Estimated by a model fitted to DFT

## wurtzite GaN (P63mc), Ge on Ga's site next to P on Ga's site
ML-HSE06 results
neutral complex dissociation energy: 0.27 eV

## zinc-blende InP, substitutional Re on the In site directly beside substitutional Re on the In site
estimated HSE06 results
binding energy (positive if they attract) (Fermi level at the conduction band's bottom): 0.41 eV

## tetragonal SrTiO3, Nb_Ti substitution next to a Sn atom occupying a Ti site
ML-estimated HSE06 results
fixed-charge binding energy (q = +1): -0.13 eV

## MoS2 (P63/mmc), +1 state of interstitial H, bulk 2H
surrogate HSE06 results
migration enthalpy: 0.58 eV

## 4H-carborundum, complex formed by phosphorus replacing carbon and vanadium replacing carbon
ML-predicted HSE06 results
pair binding energy (energy cost of separating the pair) for (P_{C}–vanadium_{C})¹⁺ formed from P_{C}¹⁺ + vanadium_{C}⁰: 0.1 eV

## m-HfO2, first-neighbour pair formed by a single N interstitial and a single As atom replacing O
ML-HSE06 results
binding energy (positive if they attract) (As_O(-1) + N_i(-1) → As_O–N_i(-2)): 0.17 eV

## β-Ga2O3, N atom occupying an O site next to an Y atom occupying a Ga site
surrogate HSE06 results
neutral-state association energy: -0.44 eV

## anatase TiO2, substitutional Fe on the Ti sublattice diffusing with a Ti vacancy with charge -4
surrogate r2SCAN results
energy barrier for diffusion (excluding formation): 2.1 eV